Estimates from a network trained on simulations for real and hypothetical materials.

ML-r²SCAN+rVV10 run on RbV5S8 [Cm] finished: Tr(κ_L)/3 of the isotopically pure material at room temperature (BTE, r2SCAN functional) = 4.4 W m⁻¹ K⁻¹
ML-DFT (r2SCAN) run on In2SnPdO7 [P2_1] finished: Tr(κ_L)/3 of the isotopically pure material at room temperature (BTE, r2SCAN functional) = 6.1 W m⁻¹ K⁻¹